These calculated values have been blurred a little, so none is exact

1. o-hafnium oxide (Pca2₁, #29), F–Si defect pair (FO–SiHf): approximate HSE06 (remark: some electrons of F_O–Si_Hf(-3) may be the host's own; some electrons of F_O–Si_Hf(-5) may be the host's own; F_O–Si_Hf(-5) may not be converged; the host may rearrange around F_O–Si_Hf(-5)) trap level E_t − E_v (-3/-5) 5.72 eV